Output of a DFT surrogate for real and hypothetical materials (not first-principles results).

compound  space group  system  functional  surface energy γ [J m⁻²]
monoclinic AlZr38O39  Cm  (2 0 1) surface plane  ML-DFT-PBEsol  1.74